Within ML-r2SCAN, tetragonal Ca3Zn9Ni37O7 [P4/mmm] is found to have a minimum principal-axis bare plasma energy ħω_p,min of 1.51 eV.